ML estimates

tetragonal EuZr4Pt2AuO12 in No. 107 | ML-r²SCAN | energy of formation -2.6 eV/atom
HfScGa2Cu2 in Pnma | ML-r²SCAN | energy of formation -0.5 eV/atom
orthorhombic BaPdGa2O6 in No. 63 | ML-r²SCAN | energy of formation -1.9 eV/atom
hexagonal Zr5C4Sb in No. 194 | ML-r²SCAN | energy of formation -1.0 eV/atom
monoclinic Lu5B9O21 in No. 13 | ML-r²SCAN | energy of formation -3.1 eV/atom
orthorhombic Cs4Pa3Si4O17 in No. 47 | ML-r²SCAN | energy of formation -3.2 eV/atom
OsNi14Al in P4/mmm | ML-r²SCAN | energy of formation 0.0 eV/atom
tetragonal LaThVInP2O2 in No. 129 | ML-r²SCAN | energy of formation -2.2 eV/atom
rhombohedral BaPt(BO3)2 in No. 148 | ML-r²SCAN | energy of formation -2.2 eV/atom
Cu8SiO6 in R-3m | ML-r²SCAN | energy of formation -0.9 eV/atom
cubic Cu4Al4PSe6Br in No. 216 | ML-PBEsol | energy of formation -0.5 eV/atom
Ca2AgSbSe4 in P2/m | ML-r2SCAN+rVV10 | energy of formation -1.2 eV/atom